Throughout this document, values are a machine-learned model's estimates of what the named functional would produce, not calculations or measurements. Some random noise has been added.

Question: For the Mg_Si substitutional defect in the interfacial region of WGe2/Si(110) (remark: an idealized interface), what is the segregation energy in ML-DFT (r2SCAN)? Answer: -1.9 eV.
Density functional theory with ML-DFT (r2SCAN) puts the segregation energy (minimum dopant energy over interface sites minus its energy within the semiconductor) for the Zr interstitial at the SiGe(110) face beneath a layer of Yb (remark: an idealized interface) at -0.9 eV.
Based on ML-DFT (r2SCAN), the interfacial segregation energy for Zn at a site normally held by Si at an interface site in the WGe2/Si(111) stack (remark: an idealized interface) is estimated at -1.6 eV.
If ML-DFT (r2SCAN) is used for an interstitial Sc atom at the junction of Lu3Si5 (AlB2 type with ordered vacancies) and Ge(001) (remark: an idealized interface), the resulting interface segregation energy is -2.46 eV.
The ML-DFT (r2SCAN) prediction for the segregation energy of the V3Ge/Si(110) heterointerface hosting an extra O atom between lattice sites (remark: an idealized interface) is -0.2 eV.
For the Zr5Ge3/Ge(111) heterointerface hosting the Sb_Ge substitutional defect (remark: an idealized interface), the segregation energy per dopant atom at the ML-DFT (r2SCAN) level of theory is -1.02 eV.
Modelling one Zr atom in an interstitial position at the interface of Y3Si5 on Ge(110) (remark: an idealized interface) with ML-DFT (r2SCAN), one finds that the segregation energy (best interface site versus semiconductor bulk, negative values favour pile-up) is about -3.17 eV.
Note on an extra B atom between lattice sites at the interface of Er5Si3 on Ge(111) (remark: an idealized interface): segregation energy (final minus initial energy as the dopant leaves the semiconductor interior for the best interface site) with ML-DFT (r2SCAN) is -3.37 eV.
The value we adopt for the ML-DFT (r2SCAN) solute segregation energy (energy with the dopant at its preferred interface site less that with it in the semiconductor) of the NbGe2 (CrSi2 type)/SiGe(110) heterointerface hosting an interstitial Nb atom (remark: an idealized interface) is -2.7 eV.
Checked the ML-DFT (r2SCAN) dopant segregation energy (positive if the dopant prefers the semiconductor interior to every interface site) for an interface between W and Si(111) containing a substitutional In atom (remark: an idealized interface) and got -0.66 eV.
